Estimated by a model fitted to DFT

ML-estimated HSE06 run on anatase TiO2, single Sc atom replacing Ti in the first coordination shell of substitutional O on the Ti site finished: binding energy of the complex formed via O_Ti(+2) + Sc_Ti(0) → O_Ti–Sc_Ti(+2) = 0.62 eV